Estimates from a network trained on simulations for real and hypothetical materials (not calculations).

We ran ML-r²SCAN+rVV10 on CuCdGaTe3 (Cm, No. 8) and found that its density ρ is 5.90 g cm⁻³. When Hf2PuN4 (Cmcm) (at 300 K) is calculated with ML-r2SCAN, the constant-volume volumetric heat capacity ρc_v is 2.59 MJ/(m³ K).